Machine-learning estimates, not calculations

Crystal & Method & Remark & Work of separation [J/m²] \\
\hline
Pm3̄m ThRh₃ (110)/Pnma LaLuO₃ (100) interface & ML-estimated r²SCAN+rVV10 & this method failed a lab check: work of separation & 2.32 \\
P4₂/n Ag₄SiO₄ (110)/R3̄ MgPdF₆ (011̄2) interface & ML-estimated r²SCAN+rVV10 & - & 1.02 \\
Immm V₃B₄ (110)/I4/mmm Pt₂Si (101) interface & ML-estimated r²SCAN+rVV10 & - & 3.1 \\
calcium hexaboride-type YB₆ (111) with a Rh (111) overlayer & ML-estimated r²SCAN+rVV10 & this method has passed no lab check, and failed one on pairs that react & 3.69 \\
Pm3̄m LaPb₃ (110)/Immm Nb₃B₄ (001) interface & ML-estimated r²SCAN+rVV10 & - & 2.53 \\
Fm3̄m Ir (110)/P2₁3 FeSi (110) interface & ML-estimated r²SCAN+rVV10 & this method failed a lab check: work of separation & 5.04 \\
I4/mmm K₂MgH₄ (001)/P4/nmm LaOF (100) interface & ML-estimated r²SCAN+rVV10 & - & 0.75 \\
P42/mnm Ti2N(110) on P63/mmc Ta2GaC(0001) & ML-estimated r²SCAN+rVV10 & - & 4.1 \\
Fm-3m Al(100) on Im-3m Ir3Ge7(110) & ML-estimated r²SCAN+rVV10 & - & 2.36 \\
P3̄m1 Ta₂C (0001)/Fd3̄m ScNi₂ (111) interface & ML-estimated r²SCAN+rVV10 & - & 5.16 \\
I4/mcm Mo5Si3(110) on P63mc CuI(11-20) & ML-estimated r²SCAN+rVV10 & this method failed a lab check: work of separation & 1.51 \\
I4/mmm TiAl₃ (112)/Im3̄m Nb (110) interface & ML-estimated r²SCAN+rVV10 & - & 3.75 \\